Task: estimate the ML-r2SCAN result for amorphous Si54Al28La9Y9 oxynitride with 6% N (remark: a learned potential made the glass).
Answer: predicted gap with tail states 3.91 eV

Task: estimate the ML-r²SCAN+D3 result for Ge43Si57 glass (remark: a learned potential made the glass).
Answer: predicted gap without tail states 1.64 eV

Task: estimate the ML-HSE06 result for 78.8GeO2-21.2Sc2O3 glass (mol%) (remark: a learned potential made the glass).
Answer: predicted gap with tail states 4.81 eV

Task: estimate the ML-r²SCAN+D3 result for As44Sb6Se33Te17 glass (remark: a learned potential made the glass).
Answer: predicted gap without tail states 1.35 eV

Task: estimate the ML-HSE06 result for As20Ga14Sb10Se16Te40 glass (remark: a learned potential made the glass).
Answer: predicted gap without tail states 1.54 eV

Task: estimate the ML-HSE06 result for amorphous Sr58Si34Ta8 oxynitride with 20% N (remark: a learned potential made the glass).
Answer: predicted gap with tail states 3.87 eV

Task: estimate the ML-HSE06 result for amorphous Si65Al35 oxynitride with 26% N (remark: a learned potential made the glass).
Answer: predicted gap with tail states 4.73 eV

Q: What does ML-HSE06 give for Ge39As14Si6S41 glass (remark: a learned potential made the glass)?
A: The predicted gap without tail states is 1.95 eV.

Task: estimate the ML-r2SCAN result for amorphous Si38Sr36Ta26 oxynitride with 23% N (remark: a learned potential made the glass).
Answer: predicted gap with tail states 3.06 eV

Task: estimate the ML-r²SCAN+D3 result for amorphous Ge35As14Se51 (remark: a learned potential made the glass).
Answer: predicted gap without tail states 1.49 eV

Q: What does ML-r2SCAN give for amorphous Si73Sr22Ti5 oxide (remark: a learned potential made the glass)?
A: The predicted gap with tail states is 3.49 eV.

Task: estimate the ML-r2SCAN result for 82.6SiO2-8.7Al2O3-8.7MgO glass (mol%) (remark: a learned potential made the glass).
Answer: predicted gap with tail states 4.79 eV

Q: What does ML-HSE06 give for Sb27Se73 glass (remark: a learned potential made the glass)?
A: The predicted gap without tail states is 1.38 eV.

Task: estimate the ML-HSE06 result for Sb23Ga10Se40S27 glass (remark: a learned potential made the glass).
Answer: predicted gap without tail states 1.73 eV

Task: estimate the ML-HSE06 result for amorphous As73Al16Y11 oxide (remark: a learned potential made the glass).
Answer: predicted gap with tail states 4.65 eV

Task: estimate the ML-r2SCAN result for Si0.74Y0.16Al0.1O1.138N0.488 glass (remark: a learned potential made the glass).
Answer: predicted gap with tail states 3.65 eV